Learned estimates of DFT results for real and hypothetical materials.

When Cu2GeTe3 (space group Cc, monoclinic) is calculated with ML-r2SCAN, the electronic dielectric constant is 20.0.
When AlZnCd2Ge2As5S (space group P1, triclinic) is calculated with ML-r2SCAN, the r2SCAN electronic dielectric constant is 10.7.